Calculated results with some random noise added

Compound & Case & Functional & Remark & Ε(+1/0) above the valence band maximum [eV] \\
\hline
monoclinic HfO2 & nearest-neighbour pair of Mg substituting for Hf and In occupying one Hf site & approximate HSE06 & the host may rearrange around In_Hf–Mg_Hf(+1); the host may rearrange around In_Hf–Mg_Hf(0) & 0.31 \\